Estimated by a model fitted to DFT

α-Al2O3, nearest-neighbour configuration of substitutional Sc on the Al site and a single C atom replacing Al | surrogate HSE06 (remark: shallow levels aren't counted) | energy of the -1/-3 transition above the valence band top 6.1 eV
4H-SiC, complex of the Si vacancy and one P atom in place of a host Si atom at nearest-neighbour separation | ML-estimated HSE06 (remark: shallow levels aren't counted) | position of the -1/-2 level above the VBM 2.32 eV
HfO2 (Pca21), N_O-Ni_Hf complex | estimated HSE06 (remark: shallow levels aren't counted) | transition level for -1/-3 relative to the VBM 2.67 eV